Estimates from a network trained on simulations for known or invented materials (not calculations)

Crystal & Space group & Theory & me* [m0] \\
\hline
ytterbium oxide & Pbca, no. 61 & ML-r2SCAN+U & 33 \\